Estimated by a model fitted to DFT

* alpha-Al2O3 (R-3c), calcium in place of one aluminum atom next to a C_i interstitial: ML-HSE06 (remark: shallow levels aren't counted) thermodynamic charge transition level (+1/0) from the valence band 2.92 eV
* rutile SnO2, Ca_Sn-Li_i pair: surrogate HSE06 binding energy evaluated at the conduction band's bottom 1.24 eV
* litharge-type SnO, lithium in place of one tin atom paired with a carbon interstitial: ML-predicted HSE06 binding energy for all-neutral constituents 1.73 eV
* YOF, mobile interstitial Ti [+4], rhombohedral: estimated r2SCAN migration barrier 1.94 eV
* ZnSe (F-43m), interstitially diffusing P in the +3 charge state, zinc-blende: ML-predicted r2SCAN kinetic barrier to long-range diffusion 1.12 eV
* monoclinic ZrO2, substitutional Mg on the Zr site next to the Ca-on-Zr substitution: surrogate HSE06 (remark: shallow levels aren't counted) -2/-4 transition level relative to the CBM (downward) 3.16 eV
* β-Ga2O3 (C2/m), nearest-neighbor pair of strontium at a gallium site and sulfur on the oxygen site: ML-estimated HSE06 binding energy (positive if they attract) (between neutral defects) 0.8 eV
* α-quartz SiO2, Ge_Si-Cu_i complex: surrogate HSE06 binding energy (positive if they attract) (Ge_Si(0) + Cu_i(+1) → Ge_Si–Cu_i(+1)) 0.1 eV
* ceria (CeO2) (Fm-3m), Ga_O-Co_i pair: ML-HSE06 (remark: shallow levels aren't counted) (+5/+4) level measured from the valence band maximum 1.76 eV
* LiTaO3 (R3c), migration of interstitial Ga, rhombohedral, charge +1: estimated r2SCAN hopping barrier for long-range diffusion 0.94 eV
* GaP (F-43m), diffusing Ag interstitials, q = +2, zinc-blende: ML-predicted r2SCAN migration barrier 0.53 eV
* bulk 2H-WSe2, one Al atom in place of a host W atom paired with one In atom in place of a host W atom at nearest-neighbour distance: estimated HSE06 (remark: shallow levels aren't counted) -3/-4 ionization level above the VBM 1.38 eV
* monoclinic HfO2, interstitial oxygen beside a Li_Hf substitution: surrogate HSE06 (remark: shallow levels aren't counted) transition level above valence band (+1/0) 1.1 eV
* wurtzite GaN (P63mc), substitutional Ni on the Ga site paired with As on the N sublattice at nearest-neighbour distance: estimated HSE06 (remark: shallow levels aren't counted) +1/0 level, VBM-referenced 0.9 eV
* quartz-type GeO2, nearest-neighbor pair of sodium substituting for germanium and magnesium substituting for germanium: ML-estimated HSE06 energy lowering upon pairing, Mg_Ge(-2) + Na_Ge(-1) → Mg_Ge–Na_Ge(-3) 0.66 eV
* bixbyite In2O3 (Ia-3), nearest-neighbor pair of an O atom at an interstitial site and an In interstitial: estimated HSE06 binding energy with pair and constituents neutral 3.3 eV
* zinc-blende GaSb, Ge in place of one Ga atom beside Ga at a Sb site: ML-estimated HSE06 stabilization energy of the pair in Ga_Sb(-2) + Ge_Ga(+1) → Ga_Sb–Ge_Ga(-1) 0.84 eV
* silicon, vacancy on the Si sublattice and Al on the Si sublattice on neighbouring sites: surrogate HSE06 (remark: shallow levels aren't counted) thermodynamic +1/0 level above the valence band 0.21 eV
* zinc-blende ZnS (F-43m), Ge substituting for Zn and one W atom in place of a host Zn atom on neighbouring sites: estimated HSE06 (remark: shallow levels aren't counted) transition level above valence band (+1/0) 2 eV
* wurtzite ZnO, one Ba atom in place of a host Zn atom in the first coordination shell of one F atom in place of a host O atom: ML-estimated HSE06 defect-pair binding energy for Ba_Zn(0) + F_O(+1) → Ba_Zn–F_O(+1) 0.37 eV
* InGaAs2 (P-4m2), Re interstitial carrying total charge +3, ordered zinc-blende: surrogate HSE06 energy barrier for diffusion (excluding formation) 1.29 eV
* A-type La2O3, F_O-Na_La pair: surrogate HSE06 energy released by the reaction F_O(-1) + Na_La(-2) → F_O–Na_La(-3) 0.16 eV
* zinc-blende GaAs (F-43m), first-neighbour pair formed by C substituting for As and one Mo atom in place of a host Ga atom: ML-predicted HSE06 (remark: shallow levels aren't counted) transition level above valence band (0/-1) 1.09 eV
* diamond-cubic Ge, In at a substitutional site neighboring vanadium at a substitutional site: estimated DFT-HSE06 binding energy (positive if they attract) (between neutral defects) 1.4 eV
* SiGe, ordered as zinc blende (the real alloy is random), single P atom replacing Si paired with Na at an interstitial site at nearest-neighbour distance: ML-HSE06 binding energy for P_Si(+1) + Na_i(+1) + 2 e⁻ → P_Si–Na_i(0) 0.18 eV
* zinc-blende CdTe, 0 state of Ti_Cd bound to a nearest-neighbour Cd vacancy: estimated HSE06 migration barrier 1.46 eV
* bulk 2H-WS2, O interstitial with substitutional Lu on the W site as its nearest neighbour: surrogate HSE06 (remark: shallow levels aren't counted) (0/-1) level measured from the valence band maximum 0.15 eV
* tetragonal SrTiO3 (I4/mcm), complex of substitutional Ge on the Ti sublattice and a Se atom occupying an O site: surrogate HSE06 (remark: shallow levels aren't counted) +7/+6 level relative to the VBM 0.29 eV
* TiO2 (I41/amd), interstitial Mo diffusion, anatase, charge +3: ML-estimated r2SCAN long-range migration barrier 1.57 eV
* ZrN, B in interstitial configuration, rock-salt: ML-predicted r2SCAN migration enthalpy 1.5 eV
* C (Fd-3m), -1 state of Te_C–V_C pair, diamond-cubic: ML-r2SCAN long-range migration barrier 9.97 eV
* wurtzite AlN, Ga_Al substitutional defect immediately neighbouring an extra Li atom between lattice sites: estimated HSE06 binding energy with the Fermi level at the valence band's top 0.08 eV